| Compound | Symmetry | Case | Theory | Remark | Result |
|---|---|---|---|---|---|
| Al2Cs3KSe8Sn | P-42m | - | ML-DFT-HSE06 | - | estimated bandgap 2.26 eV |
| Ca3Sb2 | Pnma | Ca vacancy migration, ion charge: -2, path: the easiest | ML-HSE06 on a learned potential's paths | - | activation energy for migration 0.65 eV |
| AlAs2GaLi6N2 | C2 | - | ML-DFT-r2SCAN | - | hole effective mass mh* 0.62 mₑ |
| BeBi6Cs8Na2Sc2 | P2/m | - | ML-DFT-r2SCAN | - | electronic part of the relative permittivity at the r²SCAN level 6.27 |
| BeS8Sc4Se4Zn5 | P-1 | - | ML-DFT-r2SCAN | - | high-frequency dielectric constant 6.80 |
| Li(PH3)I | Cmc21 | - | ML-r2SCAN+rVV10 | - | compression modulus 11.0 GPa |
| Ta2O5 (110)/Sn (100) interface | - | - | ML-r2SCAN+rVV10 with HSE06 band edges | - | electron barrier height 1.68 eV |
| Ga8NiSi8Zn7 | P321 | - | ML-DFT-r2SCAN | - | room-temperature resistivity 30.0 uOhm cm |
| Ba8OsRh7W8 | Pmma | - | ML-r2SCAN+rVV10 | - | formation energy per atom -0.07 eV atom⁻¹ |
| Mo-terminated SrMoO3 (001)/Bi (0001) interface | - | - | ML-r2SCAN+rVV10 | this method failed a lab check | separation work 0.85 J m⁻² |
| Y3CuGeS7 | P63 | Zr on Y's site | ML-r2SCAN with HSE06 band edges | further charges may be stable | (1+/0) charge transition level above the VBM 2.06 eV |
| Zr5Te4 (110)/SiO2 (100) [I-42d] | - | - | ML-r2SCAN+rVV10 with HSE06 band edges | this method failed a lab check | electron barrier height 2.51 eV |
| a-HfSiO4/Pd3Pt interface | - | - | ML-DFT-r2SCAN | a learned potential made the glass; this method failed a lab check | EWF 5.17 eV |
| FeGa2Al | P-421m | - | ML-DFT-r2SCAN | - | formation energy per atom -0.13 eV atom⁻¹ |
| CePuRb2Te4 | P2/m | - | ML-r2SCAN+rVV10 | - | estimated bandgap 0.45 eV |
| amorphous Co87Na13 oxide | - | - | ML-r2SCAN+rVV10 | a learned potential made the glass | dens. 5.17 g cm⁻³ |
| β-AlxIn1−xGaO3 (x = 0.5)–β-(AlxGa1−x)2O3 (x = 0.375) heterointerface on a (001) β-Al0.5Ga1.5O3 substrate | - | - | an ML model of a dielectric-dependent hybrid + SOC | this method failed a lab check | barrier height for electrons going from β-Al0.5In0.5GaO3 to β-Al0.75Ga1.25O3 0.75 eV |
| Ca | P63/mmc | neutral Ca vacancy, Ca-rich | ML-DFT-r2SCAN | - | ΔEf 1.15 eV |
| Ce2MnSe4 | P21 | - | ML-DFT-r2SCAN | - | electronic part of the relative permittivity at the r²SCAN level 7.67 |
| AuB2S3Tl | Cmce | - | ML-DFT-r2SCAN | without LO-TO splitting | highest phonon wavenumber at q = 0 (without LO–TO splitting) 866 cm-1 |
| monolayer InSe on a CoSi2 (110) electrode | - | - | ML-r2SCAN+rVV10 with HSE06 band edges | this method failed a lab check | electron barrier height 0.51 eV |
| EuNiSi3(001) surface | I4mm | - | ML-DFT-r2SCAN | - | vacuum work function 3.47 eV |
| Cs2Fe2Lu2S3Se3 | P21/m | - | ML-r2SCAN+rVV10 | - | average electron effective mass 5.2 mₑ |
| AlCo2Ge(221) surface | Fm-3m | - | ML-RPBE | - | Ead of N using RPBE -0.07 eV |